# Approximate values from a learned model for possibly hypothetical materials

ML-r2SCAN predicts that melt-quenched amorphous Zn0.44Ga0.35Sn0.21O1.38 (remark: a learned potential made the glass) has an εs of 13.
ML-r2SCAN gives melt-quenched amorphous Sb0.13Te0.25S0.62 (remark: a learned potential made the glass) an εs of 17.